ZnGa2Se2S2 (C2) by ML-r2SCAN → conduction-band effective mass 0.213 m_0
Sn2Ni13 (#2), (1-10) slab by ML-r2SCAN → electron work function 4.69 eV